Machine-learning estimates for real and hypothetical materials (not first-principles results):

A promethium-for-magnesium substitution in columbite MgNb2O6 (under the most favorable growth conditions for the defect) was studied in ML-r²SCAN with HSE06 band edges (remark: further charges may be stable), where its ΔH_f (E_F = E_VBM + E_g/2) equals -0.14 eV. Within an ML model of the study of a defect (r²SCAN+rVV10, against HSE06's band edges, with one trapped carrier's self-interaction removed), a phosphorus-for-sulfur substitution in Li3Zn4In2AlS10 (P1) (remark: further charges may be stable) is found to have a formation energy of the defect with the Fermi level at mid-gap, under growth conditions that favour it of 1.26 eV. A strontium-for-silver substitution in AgAlTeSe (I212121) (under the most favorable growth conditions for the defect) was studied in ML-r²SCAN+rVV10 with HSE06 band edges (remark: further charges may be stable), where its ΔH_f (E_F = E_VBM + E_g/2) equals 1.53 eV. A platinum-for-zinc substitution in Zn2SnS4 (I-4) was studied in an ML model of the study of a defect (r²SCAN, against HSE06's band edges, with one trapped carrier's self-interaction removed) (remark: further charges may be stable), where its formation energy of the defect with the Fermi level at mid-gap, under growth conditions that favour it equals 1.96 eV. A nitrogen-for-sulfur substitution in As4S4 (P21/c) was studied in an ML model of the study of a defect (r²SCAN+rVV10, against HSE06's band edges) (remark: further charges may be stable), where its formation energy of the defect with the Fermi level at mid-gap, under growth conditions that favour it equals 2.48 eV. Al on Zn's site in CdZn4S5 (P63mc) (in the growth that favours it most) was studied in ML-r²SCAN with HSE06 band edges (remark: further charges may be stable), where its ΔH_f (E_F = E_VBM + E_g/2) equals -0.33 eV. Within ML-r²SCAN with HSE06 band edges, a manganese-for-lithium substitution in Li4TaNb3O12 (R3) (under the most favorable growth conditions for the defect) (remark: further charges may be stable) is found to have a ΔH_f (E_F = E_VBM + E_g/2) of -2.11 eV. A fluorine-for-oxygen substitution in SiO2 (I-42d) (under the most favorable growth conditions for the defect) was studied in ML-r²SCAN with HSE06 band edges (remark: further charges may be stable), where its ΔH_f (E_F = E_VBM + E_g/2) equals 1.05 eV. A beryllium antisite on the cadmium site in Be2CdSiSe4 (Pmn21) (under the most favorable growth conditions for the defect) was studied in ML-r²SCAN with HSE06 band edges (remark: further charges may be stable), where its ΔH_f (E_F = E_VBM + E_g/2) equals 0.08 eV. Within ML-r²SCAN+rVV10 with HSE06 band edges, a missing cesium atom in Cs2Cr3Te4 (Fmm2) (under the most favorable growth conditions for the defect) (remark: further charges may be stable) is found to have a ΔH_f (E_F = E_VBM + E_g/2) of 0.38 eV. A vanadium-for-magnesium substitution in MgF2 (P42/mnm) (under the most favorable growth conditions for the defect) was studied in ML-r²SCAN with HSE06 band edges (remark: further charges may be stable), where its ΔH_f (E_F = E_VBM + E_g/2) equals 0.02 eV. Within ML-r²SCAN+rVV10 with HSE06 band edges, a sulfur antisite on the oxygen site in Bi2O2S (R-3m) (under the most favorable growth conditions for the defect) (remark: further charges may be stable) is found to have a ΔH_f (E_F = E_VBM + E_g/2) of 1.67 eV. Al on Ba's site in Ba4Al2Si2O11 (C2) (in the growth that favours it most) was studied in ML-r²SCAN with HSE06 band edges (remark: further charges may be stable), where its ΔH_f (E_F = E_VBM + E_g/2) equals 2.02 eV. Within an ML model of the study of a defect (r²SCAN, against HSE06's band edges), a missing magnesium atom in MgGeP2 (P-42c) (remark: further charges may be stable) is found to have a formation energy of the defect with the Fermi level at mid-gap, under growth conditions that favour it of 2.33 eV. Within ML-r²SCAN with HSE06 band edges, an oxygen-for-selenium substitution in Li2Se (P43212) (under the most favorable growth conditions for the defect) (remark: further charges may be stable) is found to have a ΔH_f (E_F = E_VBM + E_g/2) of 1.41 eV. Ru on Zn's site in MgZnSe2 (P3m1) (in the growth that favours it most) was studied in ML-r²SCAN+rVV10 with HSE06 band edges (remark: further charges may be stable), where its ΔH_f (E_F = E_VBM + E_g/2) equals 1.84 eV.